Calculated results with some random noise added

[approximate HSE06] 4H-SiC, complex formed by vanadium substituting for Si and a F interstitial: binding energy of the complex (> 0 is attractive) for neutral defects = 2.28 eV
[approximate HSE06] monoclinic HfO2 (P21/c), S substituting for O paired with Sr on the Hf site: energy lowering upon pairing, S_O(+4) + Sr_Hf(-2) → S_O–Sr_Hf(+2) = 2.88 eV
[approximate HSE06] α-Al2O3, N_O-Y_Al pair (remark: N_O–Y_Al(+4) may not be converged; the host may rearrange around N_O–Y_Al(+4)): energy lowering upon pairing, N_O(+3) + Y_Al(+1) → N_O–Y_Al(+4) = 1.5 eV
[approximate HSE06] wurtzite AlN (P63mc), Ge_Al-Ge_Al pair: association energy for Ge_Al(-1) + Ge_Al(+1) → Ge_Al–Ge_Al(0) = 0.44 eV
[approximate HSE06] silicon, extra, interstitial C atom beside a C_i interstitial: defect-pair binding energy for C_i(-1) + C_i(0) → C_i–C_i(-1) = 2.92 eV
[approximate HSE06] wurtzite GaN, Ca on Ga's site next to In on Ga's site: pair binding energy (Ca_Ga(+1) + In_Ga(0) → Ca_Ga–In_Ga(+1)) = -0.07 eV
[approximate HSE06] zinc-blende GaAs, 1NN complex of the Ga_As substitutional defect with the Te_As substitutional defect: binding energy (positive if they attract) (Ga_As(0) + Te_As(+1) → Ga_As–Te_As(+1)) = 0.26 eV
[approximate HSE06] InGaZnO4 (P2/m), V_Ga-H_i complex, an ordered alloy (remark: the host may rearrange around v_Ga–H_i(+1); the host may rearrange around v_Ga(0); v_Ga can rearrange into a lower defect): binding energy (positive if they attract) (Fermi level at the valence band's top) = 0.99 eV
[approximate HSE06] β-Si3N4, C at a site normally held by Si immediately neighbouring a vacant N site (remark: C_Si–v_N can rearrange into a lower defect): complex binding energy, C_Si(0) + v_N(-1) → C_Si–v_N(-1) = 1.62 eV
[approximate HSE06] HfZrO4 (Pc), strontium atom occupying a hafnium site beside carbon replacing an oxygen atom, an ordered alloy: binding energy of the pair in charge state -1 = 0.69 eV
[approximate HSE06] argutite (GeO2), interstitial H in the first coordination shell of one As atom in place of a host Ge atom: pair binding energy for a Fermi level at the valence band's top = -0.36 eV
[approximate HSE06] zincite (ZnO), Li on Zn's site next to interstitial H (remark: Li_Zn probably holds its hole too weakly here): association energy for Li_Zn(-1) + H_i(+1) → Li_Zn–H_i(0) = 1.03 eV